Machine-learning estimates, not calculations

silicon-I, pair made of an interstitial iron atom and an interstitial nitrogen atom / surrogate HSE06 hybrid DFT / binding energy (positive if they attract) (Fermi level at mid-gap) 1.29 eV
cubic Y2O3 (space group Ia-3), Al on Y's site next to K on Y's site / ML-estimated HSE06 hybrid DFT / binding energy (positive if they attract) (Al_Y(0) + K_Y(-1) → Al_Y–K_Y(-1)) 1.1 eV
monoclinic HZO (space group Pc, No. 7), pair made of arsenic on the hafnium site and phosphorus on the hafnium site, alloy in an ordered configuration / ML-estimated HSE06 hybrid DFT / binding energy (positive if they attract) (between neutral defects) 2.12 eV
wurtzite beryllium oxide, pair made of lithium on the beryllium site and a vacant oxygen site / estimated HSE06 hybrid DFT / binding energy (positive if they attract) (between neutral defects) 4.82 eV
zinc-blende SiGe (space group F-43m), Mg on Ge's site next to Pd on Si's site, an ordered alloy / estimated HSE06 hybrid DFT / binding energy (positive if they attract) (Mg_Ge(0) + Pd_Si(+1) → Mg_Ge–Pd_Si(+1)) 1.25 eV
diamond (carbon), pair made of substitutional aluminum and an interstitial manganese atom / estimated HSE06 hybrid DFT / binding energy (positive if they attract) (Fermi level at the conduction band's bottom) 0.77 eV
monoclinic HfO2 (space group P21/c), vacancy of O next to interstitial N / estimated HSE06 hybrid DFT / binding energy (positive if they attract) (between neutral defects) 3.41 eV
ceria (cerium dioxide) (space group Fm-3m, No. 225), pair made of tellurium on the oxygen site and an interstitial vanadium atom / estimated HSE06 hybrid DFT / binding energy (positive if they attract) (Te_O(0) + vanadium_i(+1) → Te_O–vanadium_i(+1)) 0.68 eV
2H-aluminum nitride, pair made of zinc on the aluminum site and an interstitial potassium atom / surrogate HSE06 hybrid DFT / binding energy (positive if they attract) (Zn_Al(0) + K_i(+1) → Zn_Al–K_i(+1)) 0.35 eV
bixbyite indium(III) oxide, pair made of beryllium on the indium site and cadmium on the indium site / estimated HSE06 hybrid DFT / binding energy (positive if they attract) (Be_In(+1) + Cd_In(-1) → Be_In–Cd_In(0)) 0.96 eV
alpha-quartz silica, pair made of iodine on the oxygen site and strontium on the silicon site / ML-predicted HSE06 hybrid DFT / binding energy (positive if they attract) (I_O(+1) + Sr_Si(-2) → I_O–Sr_Si(-1)) 3.41 eV
4H-silicon carbide, pair made of arsenic on the silicon site and sulfur on the carbon site / surrogate HSE06 hybrid DFT / binding energy (positive if they attract) (As_Si(+1) + S_C(+2) → As_Si–S_C(+3)) -1.49 eV